Learned estimates of DFT results for known or invented materials (not calculations)

When CsLu2F7 in Cmmm is calculated with ML-r²SCAN, the formation enthalpy is -3.9 eV per atom. We ran ML-r²SCAN+D4 on BiGeSe2I in C2/m and found that its formation enthalpy is -0.3 eV per atom.